Estimates, from a fitted model

# ML-estimated electrical resistivity [μΩ·cm]; ML-estimated thermal conductivity [W/(m K)]; ML-estimated formation enthalpy [eV/atom]
AlFe5: 29.7, 31.9, -0.11
GdGePt3: 110, 8.5, -0.94
YFe4As12: 344, 3.17, -0.37
AlIr3C: 52, 18.9, -0.26
TlAl2: 13.1, 60, 0.09
AgSe: 132, 2.35, -0.10
Mn2GaB2: 451, 11.6, -0.35
Hf2N: 58, 24.9, -1.39